{"formula": "ordered Al0.8Ga0.2As", "sg": "I-4, #82", "xc": "ML-r²SCAN", "high-frequency dielectric constant ε∞ (r2SCAN)": 8.8}
{"formula": "NiGeTeO6", "sg": "P312, #149", "xc": "ML-r2SCAN+U and PBEsol+U", "ion-clamped dielectric constant": 4.29}
{"formula": "Mg2Na14O9", "sg": "P-3, #147", "xc": "ML-r²SCAN", "high-frequency dielectric constant ε∞ (r2SCAN)": 2.78}
{"formula": "dicalcium silicate (Ca2SiO4)", "sg": "Pnma, #62", "xc": "ML-r²SCAN", "ion-clamped dielectric constant": 2.82}
{"formula": "TlLi3As2", "sg": "Cmce, #64", "xc": "ML-r²SCAN", "high-frequency dielectric constant ε∞ (r2SCAN)": 12.3}
{"formula": "ordered Mg0.5Zn0.5CrRhO4", "sg": "C2/c, #15", "xc": "ML-HSE", "ion-clamped dielectric constant": 4.98}
{"formula": "W3Nd3NaN12", "sg": "P21, #4", "xc": "ML-r²SCAN", "high-frequency dielectric constant ε∞ (r2SCAN)": 7.67}
{"formula": "SrCaTi2N4", "sg": "I-4", "xc": "ML-HSE", "ion-clamped dielectric constant": 6.02}
{"formula": "Li2VF6", "sg": "R-3", "xc": "ML-r²SCAN", "high-frequency dielectric constant ε∞ (r2SCAN)": 2.43}
{"formula": "ZrYKO4", "sg": "Pmmn, #59", "xc": "ML-r2SCAN+U and HSE06", "ion-clamped dielectric constant": 3.28}
{"formula": "Sm2CuSe2O14Te2", "sg": "P-1, #2", "xc": "ML-r2SCAN and HSE06", "ion-clamped dielectric constant": 3.39}
{"formula": "PuNiK2O6", "sg": "I4/mmm, #139", "xc": "ML-r2SCAN+U and HSE06", "ion-clamped dielectric constant": 6.59}
{"formula": "FrMnAtO6", "sg": "P312", "xc": "ML-r²SCAN", "ion-clamped dielectric constant": 4.42}
{"formula": "WScMgNaO6", "sg": "P21, #4", "xc": "ML-r²SCAN", "ion-clamped dielectric constant": 4.13}
{"formula": "V2NbMn2Zr4O18", "sg": "P-1, #2", "xc": "ML-HSE", "ion-clamped dielectric constant": 4.96}
{"formula": "MgCrSe2O8", "sg": "C2/m, #12", "xc": "ML-HSE", "ion-clamped dielectric constant": 3.14}
{"formula": "AuCo2Mn10O25", "sg": "C2/m, #12", "xc": "ML-HSE", "ion-clamped dielectric constant": 6.42}
{"formula": "ordered Mo0.875W0.125O3", "sg": "Amm2, #38", "xc": "ML-r²SCAN", "ion-clamped dielectric constant": 5.53}
{"formula": "gadolinium molybdate (Gd2Mo3O12)", "sg": "P213, #198", "xc": "ML-HSE", "ion-clamped dielectric constant": 2.76}
{"formula": "HgZn3Se4", "sg": "Pmn21", "xc": "ML-r²SCAN", "ion-clamped dielectric constant": 7.24}
{"formula": "Zn4PF5", "sg": "Immm, #71", "xc": "ML-HSE", "ion-clamped dielectric constant": 3.51}
{"formula": "ordered Mg0.125Cd0.875Se", "sg": "F-43m, #216", "xc": "ML-r²SCAN", "ion-clamped dielectric constant": 6.11}
{"formula": "AgGeSeO6", "sg": "C2/c, #15", "xc": "ML-HSE", "ion-clamped dielectric constant": 5.24}
{"formula": "CsBeSb", "sg": "P4/nmm", "xc": "ML-r²SCAN", "high-frequency dielectric constant ε∞ (r2SCAN)": 7.07}